A fitted model's guesses for real and hypothetical materials (not first-principles results).

Q: What does ML-r²SCAN+rVV10 with HSE06 band edges give for Te on Nb's site in Cs2KNbTe4 (space group I-42m) (remark: further charges may be stable)?
A: The (+/0) defect level above the top of the valence band is 0.67 eV.

Task: estimate the ML-HSE06 result for substitutional As on the S site in orthorhombic Ca2SiS4 (space group Pnma, orthorhombic) (remark: further charges may be stable).
Answer: (+/0) defect level above the top of the valence band 1.23 eV

Task: estimate the ML-r²SCAN with HSE06 band edges result for substitutional Cl on the O site in rhombohedral ZrZnO3 (space group R3m, rhombohedral) (remark: further charges may be stable).
Answer: (+/0) defect level above the top of the valence band 4.68 eV

Task: estimate the ML-r²SCAN with HSE06 band edges result for C on N's site in Ca3WN4 (space group Pnma) (remark: further charges may be stable).
Answer: (+/0) defect level above the top of the valence band 0.70 eV

Q: What does ML-r²SCAN with HSE06 band edges give for substitutional Mn on the P site in tetragonal Al2CdSiP4 (space group I-42m, tetragonal) (remark: further charges may be stable)?
A: The (+/0) defect level above the top of the valence band is 0.81 eV.

Task: estimate the ML-HSE06 result for an O interstitial in rhombohedral Pb2Sr3Ba3O8 (space group R-3m, rhombohedral) (remark: further charges may be stable).
Answer: (+/0) defect level above the top of the valence band 0.23 eV

Task: estimate the ML-r²SCAN with HSE06 band edges result for substitutional Sr on the Ag site in orthorhombic NiAgAsO4 (space group Pnma, orthorhombic) (remark: further charges may be stable).
Answer: (+/0) defect level above the top of the valence band 2.75 eV

Q: What does ML-DD-RSH-CAM give for Cr on Ti's site in Ga4TiO8 (space group C2/m) (remark: further charges may be stable)?
A: The (+/0) defect level above the top of the valence band is 1.29 eV.

Task: estimate the ML-HSE06 result for a N antisite on the Ga site in monoclinic GaMgGeN3 (space group Cc, monoclinic) (remark: further charges may be stable).
Answer: (+/0) defect level above the top of the valence band 1.92 eV

Q: What does ML-HSE06 give for an interstitial H atom in tetragonal ZrMgN2 (space group I4_1/amd, tetragonal) (remark: further charges may be stable)?
A: The (+/0) defect level above the top of the valence band is 1.61 eV.

Q: What does ML-r²SCAN+rVV10 with HSE06 band edges give for substitutional Cl on the S site in orthorhombic GeS2 (space group Fdd2, orthorhombic) (remark: further charges may be stable)?
A: The (+/0) defect level above the top of the valence band is 1.95 eV.

Task: estimate the ML-HSE06 result for substitutional Se on the As site in rhombohedral Zn3Cu6As4S12 (space group R3, rhombohedral) (remark: further charges may be stable).
Answer: (+/0) defect level above the top of the valence band 0.30 eV

Q: What does ML-r²SCAN with HSE06 band edges give for substitutional S on the N site in orthorhombic AlZnON (space group Pmc2_1, orthorhombic) (remark: further charges may be stable)?
A: The (+/0) defect level above the top of the valence band is 3.44 eV.

Q: What does ML-HSE06 give for interstitial H in CaPdF4 (space group P21/c) (remark: further charges may be stable)?
A: The (+/0) defect level above the top of the valence band is 1.92 eV.

Task: estimate the ML-HSE06 result for substitutional Hf on the Cd site in monoclinic SrCdMg2SeO3 (space group Cm, monoclinic) (remark: further charges may be stable).
Answer: (+/0) defect level above the top of the valence band 2.88 eV

Q: What does ML-DD-RSH-CAM give for a Se antisite on the Mg site in hexagonal MgSe (space group P6_3mc, hexagonal) (remark: further charges may be stable)?
A: The (+/0) defect level above the top of the valence band is 1.42 eV.

Task: estimate the ML-HSE06 result for substitutional Al on the Zn site in orthorhombic Zn2MgSe3 (space group Imm2, orthorhombic) (remark: further charges may be stable).
Answer: (+/0) defect level above the top of the valence band 2.78 eV

Task: estimate the ML-DD-RSH-CAM result for substitutional Ir on the Th site in ekanite (ThCa2Si8O20) (remark: further charges may be stable).
Answer: (+/0) defect level above the top of the valence band 2.28 eV

Q: What does ML-HSE06 give for an Al antisite on the Cd site in rhombohedral AlCdAsS (space group R3m, rhombohedral) (remark: further charges may be stable)?
A: The (+/0) defect level above the top of the valence band is 2.07 eV.

Q: What does ML-r²SCAN with HSE06 band edges give for La on Ca's site in Ca3Al2Si3O12 (space group Ia-3d) (remark: further charges may be stable)?
A: The (+/0) defect level above the top of the valence band is 6.03 eV.

Task: estimate the ML-r²SCAN with HSE06 band edges result for a N-site vacancy in monoclinic C2H6BaN8O4 (space group C2/c, monoclinic) (remark: further charges may be stable).
Answer: (+/0) defect level above the top of the valence band 2.95 eV

Q: What does ML-DD-RSH-CAM give for substitutional I on the Se site in orthorhombic PtGeSe (space group Pca2_1, orthorhombic) (remark: further charges may be stable)?
A: The (+/0) defect level above the top of the valence band is 0.76 eV.

Q: What does ML-r²SCAN with HSE06 band edges give for a Sr interstitial in monoclinic PbSr5O6 (space group C2/m, monoclinic) (remark: further charges may be stable)?
A: The (+/0) defect level above the top of the valence band is 3.25 eV.

Q: What does ML-r²SCAN with HSE06 band edges give for substitutional N on the O site in foordite (Nb2SnO6) (remark: further charges may be stable)?
A: The (+/0) defect level above the top of the valence band is 0.40 eV.

Q: What does ML-HSE06 give for N on O's site in Ca3In2Si3O12 (space group Ia-3d) (remark: further charges may be stable)?
A: The (+/0) defect level above the top of the valence band is 1.90 eV.

Q: What does ML-HSE06 give for substitutional N on the O site in rhombohedral W2Ag3Na3O6F6 (space group R-3, rhombohedral) (remark: further charges may be stable)?
A: The (+/0) defect level above the top of the valence band is 0.46 eV.

Q: What does ML-HSE06 give for interstitial Mg in MgCa7O8 (space group Cm) (remark: further charges may be stable)?
A: The (+/0) defect level above the top of the valence band is 5.27 eV.

Task: estimate the ML-r²SCAN with HSE06 band edges result for an Al antisite on the Ga site in rhombohedral AlGaMg3Se6 (space group R3, rhombohedral) (remark: further charges may be stable).
Answer: (+/0) defect level above the top of the valence band 0.17 eV

Q: What does ML-HSE06 give for a Ga interstitial in tetragonal GaInSb2 (space group P-4m2, tetragonal) (remark: further charges may be stable)?
A: The (+/0) defect level above the top of the valence band is 0.41 eV.

Task: estimate the ML-r²SCAN+rVV10 with HSE06 band edges result for a Sr-site vacancy in trigonal Ag2SrBaSb2 (space group P-3m1, trigonal) (remark: further charges may be stable).
Answer: (+/0) defect level above the top of the valence band 0.01 eV

Task: estimate the ML-HSE06 result for a Li interstitial in tetragonal ULi4S5 (space group I4/m, tetragonal) (remark: further charges may be stable).
Answer: (+/0) defect level above the top of the valence band 1.66 eV

Q: What does ML-DD-RSH-CAM give for a N antisite on the O site in monoclinic CaO2C2N2 (space group C2/c, monoclinic) (remark: further charges may be stable)?
A: The (+/0) defect level above the top of the valence band is 1.99 eV.